Rough figures, taken from calculations and perturbed at random

[approximate HSE06] HfZrO4 in Pc, single Ga atom replacing Hf paired with W on the Hf sublattice at nearest-neighbour distance, an ordered alloy (remark: some electrons of Ga_Hf–W_Hf(-7) may be the host's own; Ga_Hf–W_Hf(-7) may not be converged; the host may rearrange around Ga_Hf–W_Hf(-7); some electrons of Ga_Hf(-3) may be the host's own; the host may rearrange around Ga_Hf(-3); some electrons of W_Hf(-4) may be the host's own; a level of Ga_Hf–W_Hf may be missing): binding energy of the complex formed via Ga_Hf(-3) + W_Hf(-4) → Ga_Hf–W_Hf(-7) = -0.46 eV
[approximate HSE06] zinc-blende GaAs, vacancy on the Ga sublattice paired with S on the As sublattice at nearest-neighbour distance (remark: v_Ga can rearrange into a lower defect): binding energy (positive if they attract) (S_As(+1) + v_Ga(-2) → S_As–v_Ga(-1)) = 1.27 eV
[approximate HSE06] silicon, As at a Si site paired with Se replacing a Si atom: binding energy (positive if they attract) (between neutral defects) = 0.87 eV
[approximate HSE06] quartz-type GeO2, single H interstitial immediately neighbouring a vacancy on the O sublattice (remark: v_O–H_i(+3) may not be converged): energy lowering upon pairing, v_O(+2) + H_i(+1) → v_O–H_i(+3) = -0.75 eV
[approximate HSE06] 4H-SiC, F occupying one C site and the Si_C substitutional defect side by side: neutral complex dissociation energy = 1.56 eV
[approximate HSE06] hexagonal La2O3, Si on the La sublattice and F at a site normally held by O on neighbouring sites: binding energy with the Fermi level at mid-gap = 0.3 eV
[approximate HSE06] corundum (Al2O3), C substituting for O paired with the Cl-on-O substitution at nearest-neighbour distance (remark: C_O–Cl_O(-1) has rearranged away from the named sites): binding energy (positive if they attract) (C_O(-2) + Cl_O(+1) → C_O–Cl_O(-1)) = 2.44 eV
[approximate HSE06] fluorite CaF2, Y occupying one Ca site and Na on the Ca sublattice side by side: binding energy of the pair in charge state 0 = 0.66 eV
[approximate HSE06] orthorhombic Si2N2O, complex of O at a N site and O replacing a N atom: binding energy associated with O_N(+1) + O_N(+1) → O_N–O_N(+2) = -0.77 eV
[approximate HSE06] β-Ga2O3, extra, interstitial hydrogen atom beside germanium at a gallium site: binding energy (positive if they attract) (between neutral defects) = 0.6 eV
[approximate HSE06] monoclinic HfO2 in P21/c, Zr substituting for Hf and a single Hf vacancy on neighbouring sites (remark: the host may rearrange around Zr_Hf–v_Hf(+1); a lower state of Zr_Hf–v_Hf(+1) may be missing; v_Hf(+1) can rearrange into a lower defect; the host may rearrange around v_Hf(+1); a lower state of v_Hf(+1) may be missing): binding energy (positive if they attract) (Zr_Hf(0) + v_Hf(+1) → Zr_Hf–v_Hf(+1)) = -0.36 eV
[approximate HSE06] β-Si3N4, B substituting for Si with a vacant N site as its nearest neighbour: defect-pair binding energy for B_Si(-1) + v_N(+1) → B_Si–v_N(0) = 2.92 eV
[approximate HSE06] wurtzite ZnO, Na on the Zn site beside a N_O substitution (remark: N_O–Na_Zn(+4) may not be converged; the host may rearrange around N_O(+3); a level of Na_Zn may be missing): binding energy of the +4 complex = 3.5 eV
[approximate HSE06] InGaZnO4 in P2/m, N at a site normally held by O in the first coordination shell of N at a site normally held by O, an ordered alloy (remark: N_O–N_O(+4) can rearrange into a lower defect; N_O–N_O(+4) may not be converged; N_O(+4) may not be converged): complex binding energy for total charge +4 = 3.49 eV
[approximate HSE06] zinc-blende GaSb, Be on the Ga site paired with the Ga vacancy: binding energy associated with Be_Ga(-1) + v_Ga(-1) → Be_Ga–v_Ga(-2) = -0.11 eV
[approximate HSE06] ZrSiO4 in I41/amd, N on O's site next to P on Si's site: stabilization energy of the pair in N_O(0) + P_Si(+1) → N_O–P_Si(+1) = -0.48 eV
[approximate HSE06] rhombohedral LaAlO3, nearest-neighbour configuration of substitutional Ca on the La site and Si on the Al sublattice: pair binding energy (Ca_La(0) + Si_Al(+1) → Ca_La–Si_Al(+1)) = -0.24 eV
[approximate HSE06] zinc-blende GaP in F-43m, complex of a Mg_Ga substitution and an O atom occupying a P site: binding energy, neutral complex from neutral partners = 3.17 eV
[approximate HSE06] C in Fd-3m, single S atom replacing C next to Mg occupying one C site: binding energy (positive if they attract) (Mg_C(-1) + S_C(+2) → Mg_C–S_C(+1)) = 4.4 eV
[approximate HSE06] wurtzite GaN, Cd on the Ga sublattice directly beside the C-on-Ga substitution: neutral-state association energy = 3.49 eV
[approximate HSE06] MgO in Fm-3m, N on O's site next to N on O's site (remark: N_O–N_O(+4) may not be converged): charge-conserving binding energy for N_O(+1) + N_O(+3) → N_O–N_O(+4) = 3.64 eV
[approximate HSE06] zinc-blende InP, C_P substitution next to P substituting for In: binding energy (positive if they attract) (between neutral defects) = 1.92 eV
[approximate HSE06] cubic Sc2O3 in Ia-3, complex of substitutional N on the O site and Mg occupying one Sc site at nearest-neighbour separation: energy lowering upon pairing, Mg_Sc(-1) + N_O(-1) → Mg_Sc–N_O(-2) = -0.58 eV
[approximate HSE06] bixbyite In2O3, In vacancy beside Hf at an In site: binding energy (positive if they attract) (between neutral defects) = 1.43 eV
[approximate HSE06] zinc-blende ZnS in F-43m, 1NN complex of the Na_Zn substitutional defect with Al at a site normally held by Zn: binding energy of the neutral pair = 3.33 eV
[approximate HSE06] 2H-WSe2, Se vacancy beside P substituting for Se: complex binding energy with E_F at mid-gap = 0.13 eV
[approximate HSE06] HfSiO4 in I41/amd, vacancy of Hf next to interstitial H: neutral complex dissociation energy = 5.94 eV
[approximate HSE06] wurtzite AlN in P63mc, S on N's site next to Sc on Al's site: binding energy (positive if they attract) (S_N(+1) + Sc_Al(0) → S_N–Sc_Al(+1)) = 0.52 eV
[approximate HSE06] 2H-WS2 in P63/mmc, Re atom occupying a W site next to a H interstitial (remark: the donor level of Re_W is probably too deep): energy released by the reaction Re_W(+1) + H_i(+1) → Re_W–H_i(+2) = -0.69 eV
[approximate HSE06] α-quartz SiO2, Hf_Si-N_O pair: binding energy (positive if they attract) (between neutral defects) = -0.3 eV
[approximate HSE06] tetragonal SrTiO3, vacant titanium site beside fluorine on the oxygen site (remark: sensitive to the host's soft mode; the perfect host can distort, which the reference lacks; F_O–v_Ti can rearrange into a lower defect; v_Ti can rearrange into a lower defect): stabilization energy of the pair in F_O(+1) + v_Ti(-4) → F_O–v_Ti(-3) = 0.5 eV
[approximate HSE06] cubic BAs in F-43m, Si_B substitutional defect paired with the Si-on-As substitution at nearest-neighbour distance: binding energy (attraction positive) for Si_As(-1) + Si_B(+1) → Si_As–Si_B(0) = 1.27 eV